formula; symmetry; case; theory; remark; result
amorphous GaAsTeSe (atomic ratio Ga:As:Te:Se = 21:12:26:41); -; -; ML-r²SCAN; a learned potential made the glass; low-frequency dielectric constant 17.1
In0.125Ga0.875As/Al0.625Ga0.375As on GaAs0.5P0.5(001); -; -; ML-HSE06 with spin–orbit coupling; this method failed a lab check; VBM of In₀.₁₂₅Ga₀.₈₇₅As relative to Al₀.₆₂₅Ga₀.₃₇₅As 0.43 eV
AgIr(SeO4)2; C2/m; -; ML-HSE06; -; optical permittivity ε_opt 3.72
CsCuZrS₃; Cmcm, No. 63; temperature: 300; ML-r2SCAN+rVV10; -; lattice contribution to the thermal conductivity at room temperature (directional average, single isotope per element, r2SCAN + BTE) 2.76 W/(m K)
ScRh₆Ir(110) surface; Fm3̄m, No. 225; -; ML-r²SCAN; -; surface energy 2.48 J/m^2
In₀.₇₅Al₀.₂₅As₀.₅P₀.₅/In₀.₆₂₅Al₀.₃₇₅As₀.₈₇₅P₀.₁₂₅ heterojunction, strained to In₀.₁₂₅Ga₀.₈₇₅As (001); -; -; ML-HSE06 with spin–orbit coupling; this method failed a lab check; CBM of In₀.₆₂₅Al₀.₃₇₅As₀.₈₇₅P₀.₁₂₅ relative to In₀.₇₅Al₀.₂₅As₀.₅P₀.₅ 0.01 eV
KTaₓNb₁₋ₓO₃ (x = 0.5)/AgNbO₃ heterojunction, strained to KTa₀.₅Nb₀.₅O₃ (001); -; -; an ML model of a dielectric-dependent hybrid with spin–orbit coupling; this method failed a lab check; CBM of AgNbO₃ relative to KTa₀.₅Nb₀.₅O₃ -0.27 eV
B1 HoS(100) on top of cubic SrO(100); -; -; ML-r2SCAN+rVV10 with HSE06 band edges; "this method failed a lab check; 4f levels left out"; Schottky barrier height for electrons 0.32 eV
Rh3C2; P63/mmc; -; ML-r²SCAN; -; estimated band gap 0.00 eV
RbSrYCl6; P-31c; -; ML-r2SCAN+rVV10; -; estimated band gap 5.90 eV
Ti(101̄0)/1L SnSe₂ junction; -; -; ML-r2SCAN+rVV10; -; unrelaxed interfacial cleavage energy 7.43 J/m^2
Si₅H₈N₂O₅; P1̄, No. 2; -; ML-r2SCAN+rVV10; -; effective mass of electrons 1.47 mₑ
amorphous La68Hf18Mg11Al3 oxide; -; -; ML-r2SCAN with HSE06's shift; "a learned potential made the glass; this method failed a lab check"; estimated optical band gap Eg from the Tauc plot 5.17 eV
amorphous Al–Nb–Mg–O (27.5 at.% Al, 6.5 at.% Nb, 4.2 at.% Mg and 61.8 at.% O); -; -; ML-r2SCAN+rVV10; a learned potential made the glass; elastic modulus 139 GPa
SrZrO₃/K₀.₅Ag₀.₅Nb₀.₇₅Sb₀.₂₅O₃ heterojunction, strained to LaAl₀.₂₅Sc₀.₇₅O₃ (001); -; -; an ML model of a dielectric-dependent hybrid with spin–orbit coupling; this method failed a lab check; CBM of K₀.₅Ag₀.₅Nb₀.₇₅Sb₀.₂₅O₃ relative to SrZrO₃ -2.38 eV
AgSb; Pmmn, No. 59; -; ML-r2SCAN, quasi-harmonic to first order; -; r²SCAN orientation-averaged coefficient of linear thermal expansion at room temperature 21.0 ppm/°C